Y₂CuIrN₂ [Pmmm]; ML-r2SCAN; C13: 85 GPa
BiInSeO₂ [P2₁]; ML-r2SCAN+rVV10; C13: 35 GPa
TaVO₄ [C2/m]; ML-r2SCAN+U; C13: 134 GPa
BaAgF₆ [P1̄]; ML-r2SCAN; C13: 30 GPa
Ta₂AgN [Cmcm]; ML-r2SCAN; C13: 153 GPa
GdBe₄B₁₃O₂₅ [P1̄]; ML-r2SCAN; C13: 48 GPa
Sr₄Ce₆Ti₃O₁₆ [P2]; ML-r2SCAN+U; C13: 79 GPa
BaSrZn [I4mm]; ML-r2SCAN; C13: 10 GPa
Y₃Pt₇Si₄ [C2/m]; ML-r2SCAN; C13: 125 GPa
BiZrPuO₆ [P3̄1c]; ML-r2SCAN; C13: 89 GPa
Li₃Y(LaO₃)₂ [P2₁/c]; ML-r2SCAN; C13: 68 GPa
Si₂PdSn [I4/mmm]; ML-r2SCAN; C13: 72 GPa
In₃CrS₆ [R3]; ML-r2SCAN; C13: 57 GPa
In3PSe2S [P-1]; ML-r2SCAN+rVV10; C13: 20 GPa
Zr₃Sc₁₀V₅C₁₈ [Cmc2₁]; ML-r2SCAN; C13: 96 GPa
LaCe₆RuRh₆O₂₅ [P1̄]; ML-r2SCAN+U; C13: 148 GPa